Output of a DFT surrogate for possibly hypothetical materials.

ML-r2SCAN meta-GGA gives CuPt6Y2P in R-3m, No. 166 a permittivity at 633 nm (ε1) of -0.6.

ML-r2SCAN with spin–orbit coupling predicts that YTeO4Br in C2/m, No. 12 has a r2SCAN gap with the coupling of 2.22 eV.

ML-r2SCAN meta-GGA gives RuZn4Y5 in P4/mmm, No. 123 a Young's modulus of 100 GPa.

ML-r2SCAN meta-GGA gives Ba5B3O9Cl in C222_1, No. 20 a largest longitudinal e of 0.10 C/m².

ML-r2SCAN+U predicts that Mo2Bi4Ni4MnO18 in Pmc2_1, No. 26 has a density of 7.38 g/cm³.

ML-r2SCAN meta-GGA gives Rh5CuAg2 in I4/mmm an interband ε2 (0.75 eV) of 107.

ML-r2SCAN meta-GGA predicts that Ba3Gd3Si5NiAu3 in I-4m2, No. 119 has a Debye temperature of 240 K.

ML-r2SCAN meta-GGA gives Ni2MnAl in I4/mmm a rms Fermi velocity of 7.34 ×10⁵ m/s.

ML-r2SCAN+rVV10 gives Sr2BaSiO in P4/mmm, No. 123 an absorption of a small sphere in water (700 to 1350 nm) of 4.77 μm²/μm³.

ML-r2SCAN+rVV10 gives Bi2Tl3Pu4K3S12 in C2/m, No. 12 an electron density of states mass of 6.7 m_e.

ML-r2SCAN+rVV10 predicts that C14H15I3SeS in P2_1, No. 4 has a hole density of states mass of 5.9 m_e.

ML-r2SCAN meta-GGA predicts that Al6Rb3O10Cl in R3m, No. 160 has an electron mass (in the ab plane) of 0.45 m_e.

ML-r2SCAN+rVV10 predicts that Sr2BaSe2O in Cc, No. 9 (temperature: 300 K) has a heat capacity weighted anharmonic linewidth percent of frequency of 2.33.

ML-r2SCAN meta-GGA predicts that Pt10Co5Nb3 in Pm-3n, No. 223 has a Young's modulus of 269 GPa.

ML-r2SCAN meta-GGA gives ordered Sr0.5Ca0.5ZrN2 in P4mm, No. 99 a size of hydrostatic d of 0.63 pC/N.

ML-r2SCAN meta-GGA predicts that Ba3Sr2InCuPd11 in Amm2 has a cohesive energy of 3.99 eV/atom.

ML-r2SCAN meta-GGA predicts that AgYbS2 in I4_1/amd, No. 141 has an elastic constant (C12) of 54 GPa.

ML-r2SCAN with spin–orbit coupling predicts that RbKCrO4 in P21/m has a valence spin splitting of 0.00 meV.

ML-r2SCAN meta-GGA gives Ir3Cd3Sc2Ba8O23 in P3, No. 143 an electron mass (in the ab plane) of 6.2 m_e.

ML-r2SCAN with HSE06 band edges gives a nitrogen atom occupying a sulfur lattice site in Zn3Se2S in Cc, No. 9 (remark: further charges may be stable) a transition level below conduction band (0/-1) of 2.59 eV.

ML-HSE06 hybrid DFT gives ZnPoAl2O6 in I4_1/amd, No. 141 an estimated least direct gap of 4.08 eV.

ML-r2SCAN meta-GGA gives K3ZnSn4 in Pmmn an estimated least direct gap with spin-orbit coupling of 0.53 eV.

ML-r2SCAN meta-GGA predicts that Al9Pt3Lu2 in C2/c, No. 15 has a highest plasma frequency of 2.60 eV.

ML-r2SCAN+rVV10 gives As15H15F3N4O2 in P-1, No. 2 an estimated least direct gap of 1.36 eV.